Within ML-r2SCAN, averaged at 300 K, over all directions, SrAs₂O₆ [P-31m] is found to have a mean hole mass of 6.1 mₑ.